# Estimates from a network trained on simulations for real and hypothetical materials (not simulated directly)

## C4 Li3 N4 Na1 W4 (space group P1̄, triclinic)
ML-DFT-r2SCAN results
E_coh per atom: 5.99 eV per atom